The W_{Zn} defect in LaZnPO (P4/nmm, tetragonal) was studied in ML-DFT-HSE06 (remark: further charges may be stable), where its (0/+1) thermodynamic transition level below the conduction band edge equals 0.31 eV.
The F_{S} defect in Hf2N2S (P-3m1, trigonal) was studied in ML-r2SCAN with HSE06 band edges (remark: further charges may be stable), where its (0/+1) thermodynamic transition level below the conduction band edge equals 0.00 eV.
Mg-site Sm in Mg2BaO3 (Immm, orthorhombic) was studied in ML-r2SCAN with HSE06 band edges (remark: further charges may be stable; 4f levels left out), where its (0/+1) thermodynamic transition level below the conduction band edge equals 0.21 eV.
Within ML-DD-RSH-CAM, the V_{N} defect in ZnScNb2N5 (Pnma, orthorhombic) (remark: further charges may be stable) is found to have a (0/+1) thermodynamic transition level below the conduction band edge of 0.00 eV.
Within ML-r2SCAN with HSE06 band edges, the Si_{Al} defect in ordered Ga0.25Al0.75P (P-43m, cubic) (remark: further charges may be stable) is found to have a (0/+1) thermodynamic transition level below the conduction band edge of 0.06 eV.
Within ML-r2SCAN+rVV10 with HSE06 band edges, the Sb_{Sn} defect in Cu2MgSnTe4 (I-42m, tetragonal) (remark: further charges may be stable) is found to have a (0/+1) thermodynamic transition level below the conduction band edge of 0.50 eV.
Within ML-DFT-HSE06, Ga on As's site in Ca3Ga2As4 (C2/c) (remark: further charges may be stable) is found to have a (0/+1) thermodynamic transition level below the conduction band edge of 1.27 eV.
Dy on Au's site in Na2La2Sn7Au6Se8 (P43212) was studied in ML-DD-RSH-CAM (remark: further charges may be stable; 4f levels left out), where its (0/+1) thermodynamic transition level below the conduction band edge equals 0.11 eV.